Surrogate-model predictions

At the estimated r²SCAN+rVV10 level, As2Te3(001)/BaWO4(112) shows an ideal work of separation (W_sep) of 0.29 J/m2.

According to estimated r²SCAN+rVV10, La2Sn2O7(100)/BaHI(001) has an ideal work of separation (W_sep) of 0.4 J/m2.

At the estimated r²SCAN+rVV10 level, ScB2(10-11)/SiO2(001) [I-42d] (remark: this method failed a lab check: work of separation) shows an ideal work of separation (W_sep) of 2.32 J/m2.

At the estimated r²SCAN+rVV10 level, Ti2GaN(0001)/TmAu(100) shows an ideal work of separation (W_sep) of 3.73 J/m2.

At the estimated r²SCAN+rVV10 level, PdGa(100)/NiB(111) shows an ideal work of separation (W_sep) of 2.2 J/m2.

At the estimated r²SCAN+rVV10 level, Al(111) bonded to tugarinovite-structured WO2(111) (remark: this method has passed no lab check, and failed one on pairs that react) shows a separation work of 2.13 J/m2.

At the estimated r²SCAN+rVV10 level, Fe2B(101)/Zr2Si(101) shows an ideal work of separation (W_sep) of 3.61 J/m2.

At the estimated r²SCAN+rVV10 level, Zr5Si3(10-10)/TiAl(101) shows an ideal work of separation (W_sep) of 3.45 J/m2.

At the estimated r²SCAN+rVV10 level, P63/mmc Re(10-10) on Pm-3m CsPbF3(110) (remark: this method failed a lab check: work of separation) shows an ideal work of separation (W_sep) of 0.82 J/m2.

At the estimated r²SCAN+rVV10 level, Nb(110)/WSi2(001) shows an ideal work of separation (W_sep) of 4.46 J/m2.

According to estimated r²SCAN+rVV10, HoTl(110)/Pt2Ge(10-11) has an ideal work of separation (W_sep) of 3.39 J/m2.

At the estimated r²SCAN+rVV10 level, Fm-3m Rb2TeCl6(110) on I-42d CuGaS2(110) shows an ideal work of separation (W_sep) of 0.35 J/m2.

According to estimated r²SCAN+rVV10, I-42d CuInSe2(101) on C2/m Sc2Si2O7(010) has an ideal work of separation (W_sep) of 0.59 J/m2.

At the estimated r²SCAN+rVV10 level, hexagonal MoTe2(0001)/SrNiF6(11-20) shows an ideal work of separation (W_sep) of 0.6 J/m2.

According to estimated r²SCAN+rVV10, Sb(0001) on LaAlO3(11−20) (rhombohedral perovskite structure) (remark: this method failed a lab check: a work of adhesion's change between two substrates) has a separation work of 0.38 J/m2.

According to estimated r²SCAN+rVV10, Fm-3m K2PtCl6(100) on Pmn21 AgCd2GaS4(100) has an ideal work of separation (W_sep) of 0.32 J/m2.